Estimated by a model fitted to DFT

{"formula": "diamond cubic Si", "case": "1NN complex of the Cr interstitial with substitutional Ag on the Si site", "xc": "ML-HSE06", "fixed-charge binding energy for Ag_Si(0) + Cr_i(+1) → Ag_Si–Cr_i(+1) [eV]": 1.03}
{"formula": "crystalline InGaZnO4, with Ga and Zn ordered in rows", "case": "S at a site normally held by O directly beside the Zn-on-In substitution", "xc": "ML-predicted HSE06", "binding energy (positive if they attract) (Fermi level at the conduction band's bottom) [eV]": 0.39}
{"formula": "hexagonal boron nitride", "case": "B vacancy defect paired with the vanadium interstitial", "xc": "ML-HSE", "pair binding energy for neutral defects (isolated defects minus complex) [eV]": 8.6}
{"formula": "alpha-BeO", "case": "1NN complex of Mg on the Be sublattice with the F_O substitutional defect", "xc": "ML-predicted HSE06", "association energy for F_O(-3) + Mg_Be(0) → F_O–Mg_Be(-3) [eV]": 1.72}
{"formula": "wurtzite AlN", "case": "nearest-neighbor pair of an iron atom occupying an aluminum site and a C_N substitution", "xc": "surrogate HSE06", "binding energy (positive if they attract) (Fermi level at the conduction band's bottom) [eV]": -0.71}
{"formula": "4H-SiC", "case": "Co interstitial next to B on the C sublattice", "xc": "ML-predicted HSE06", "remark": "shallow levels aren't counted", "transition level above valence band (+1/0) [eV]": 1.39}
{"formula": "monoclinic Ga2O3", "case": "C_O-Mn_Ga complex", "xc": "ML-predicted HSE06", "remark": "shallow levels aren't counted", "transition level below conduction band (0/-1) [eV]": 1}
{"formula": "monoclinic ZrO2", "sg": "P21/c", "case": "interstitial Mn paired with a single Al atom replacing Zr at nearest-neighbour distance", "xc": "surrogate HSE06", "binding energy for Al_Zr(-1) + Mn_i(+1) → Al_Zr–Mn_i(0) [eV]": 1.14}
{"formula": "wurtzite ZnO", "sg": "P63mc", "case": "one Cu atom in an interstitial position and F on the O sublattice side by side", "xc": "estimated HSE06", "binding energy of the complex formed via F_O(+1) + Cu_i(+1) + 2 e⁻ → F_O–Cu_i(0) [eV]": -0.36}
{"formula": "C", "sg": "Fd-3m", "case": "Zn on the C sublattice adjacent to a vacant C site", "xc": "ML-estimated HSE06", "remark": "shallow levels aren't counted", "ε(0/-1) − E_V [eV]": 1.86}
{"formula": "fluorite CaF2", "case": "one C atom in an interstitial position next to one Y atom in place of a host Ca atom", "xc": "ML-HSE06", "remark": "shallow levels aren't counted", "transition level for +1/0 relative to the VBM [eV]": 5.43}
{"formula": "HfZrO4", "sg": "Pc", "case": "first-neighbour pair formed by an extra Mn atom between lattice sites and Be at an interstitial site, an ordered alloy", "xc": "ML-predicted HSE06", "charge-neutral pair binding energy [eV]": 0.63}
{"formula": "monoclinic HfO2", "sg": "P21/c", "case": "complex of substitutional Sn on the Hf sublattice and a N_i interstitial", "xc": "estimated HSE06", "remark": "shallow levels aren't counted", "(+2/+1) level measured from the valence band maximum [eV]": 2.04}
{"formula": "SiO2", "case": "P_i, q = +5, α-quartz", "xc": "surrogate r2SCAN", "energy barrier for diffusion (excluding formation) [eV]": 1.78}
{"formula": "SiGe, ordered as zinc blende (the real alloy is random)", "case": "complex of gallium at a germanium site and tin on the germanium site", "xc": "estimated HSE06", "binding energy for all-neutral constituents [eV]": 0}
{"formula": "wurtzite GaN", "sg": "P63mc", "case": "Y occupying one Ga site paired with the O_N substitutional defect at nearest-neighbour distance", "xc": "ML-estimated HSE06", "binding energy (positive if they attract) (O_N(+1) + Y_Ga(0) → O_N–Y_Ga(+1)) [eV]": 0.45}